formula  space group  theory  result
Ba8AuBi5  I-4  ML-r2SCAN+rVV10  hole effective mass 1.38 m_0
Mg5PtV12O36  C2/m  ML-r²SCAN  hole effective mass 10.1 m_0
InVF6  Fm-3m  ML-r2SCAN+U  hole effective mass 15.8 m_0
IBr3  P-1  ML-r2SCAN+rVV10  hole effective mass 2.11 m_0
Ca2GaCuNF7  P1  ML-r²SCAN  hole effective mass 15.2 m_0
Sr2OBr2  Ibam  ML-r2SCAN+rVV10  hole effective mass 3.5 m_0
Ta2FePdSn2  I-42d  ML-r²SCAN  hole effective mass 1.79 m_0
C14H12O5  P-1  ML-r2SCAN+rVV10  hole effective mass 8.0 m_0
Rb2AsAuO3  C2  ML-r2SCAN+rVV10  hole effective mass 1.78 m_0
Rb4PbO4  P2_1/c  ML-r2SCAN+rVV10  hole effective mass 15.4 m_0
KMnGe3O8  Cm  ML-r2SCAN+U  hole effective mass 5.8 m_0
V6Fe8Cu3O30  Amm2  ML-r2SCAN+U  hole effective mass 9.0 m_0
BaSn2F6  C2/c  ML-r²SCAN  hole effective mass 2.69 m_0
Rb2NiAs2  Cc  ML-r2SCAN+rVV10  hole effective mass 2.70 m_0
PrMoO4Cl  P2_1/c  ML-r²SCAN  hole effective mass 1.81 m_0
Mn3SnBr8  R-3m  ML-r2SCAN+rVV10  hole effective mass 2.25 m_0
P14H8Cl2  P21  ML-r2SCAN+rVV10  hole effective mass 2.45 m_0
Rb2HfBr4F2  Pnnm  ML-r2SCAN+rVV10  hole effective mass 1.84 m_0
AgLuP2O7  P2_1/c  ML-r²SCAN  hole effective mass 17.2 m_0
W3MoS8  P-6m2  ML-r2SCAN+rVV10  hole effective mass 0.76 m_0
CaGa2As2  R-3m  ML-r²SCAN  hole effective mass 0.144 m_0
TlTiS4  P21/c  ML-HSE06 with spin-orbit coupling where it matters, averaged at 300 K, over all directions  HSE06 mean hole effective mass mh* 1.00 m_0
Rb2TlInBr4  P2/m  ML-r2SCAN+rVV10  hole effective mass 3.18 m_0
Cs2BaCeSe4  P2/m  ML-r2SCAN+rVV10  hole effective mass 1.25 m_0